Q: What does ML-HSE give for CaInAsO in P63mc?
A: The refractive index n is 2.64.